Neural-network predictions for known or invented materials.

| compound | symmetry | system | functional | remark | result |
|---|---|---|---|---|---|
| Hf0.6Pb0.3Si0.1O1.7 glass | - | - | ML-r²SCAN+rVV10 | a learned potential made the glass | formation energy -3.1 eV/atom |
| aluminum(111)/yttrium tantalate (010) (M′-fergusonite type) | - | - | ML-r²SCAN+rVV10 | this method failed a lab check | interfacial work of separation 0.6 J/m^2 |
| BaGa2Sb2O7 | No. 155 | oxygen-site vacancy | ML-DD-RSH-CAM | further charges may be stable | ε(0/-1) − E_v 5.1 eV |
| aluminum(001)/germanium dioxide (101) (rutile structure) | - | - | ML-r²SCAN+rVV10 with HSE06 band edges | - | n-type Schottky barrier height 0.3 eV |
| YSbSe3 | No. 11 | yttrium-site zirconium, in the growth that favours it most | ML-r²SCAN+rVV10 with HSE06 band edges | further charges may be stable | formation energy ΔE_f with the Fermi level at the center of the bandgap 0.5 eV |
| Mo | Im-3m | dilute Hf solute | ML-r2SCAN | - | dissolution energy from the elemental solute -0.5 eV |
| Ca12Ga14O33 | No. 82 | (121) facet | ML-r2SCAN | - | VBM depth below vacuum 5.2 eV |
| ScNi2 on AlP(110) | - | - | ML-r2SCAN | - | interfacial energy 0.3 J/m^2 |
| Ge8Si13Te79 glass | - | - | ML-r²SCAN+D3 | a learned potential made the glass | formation energy 0.1 eV/atom |
| SrGaBO4 | R3m | (11-23) surface | ML-r2SCAN | - | VBM depth below vacuum 5.6 eV |
| MgBe6C2N2 | No. 115 | - | ML-r2SCAN | - | κ_L (avg., isotopically pure, 300 K, r2SCAN-BTE) 25 W m⁻¹ K⁻¹ |
| Sn0.69Hf0.18W0.13O2.13 glass | - | - | ML-r²SCAN with HSE06's shift | a learned potential made the glass; this method failed a lab check | predicted Tauc gap 3.4 eV |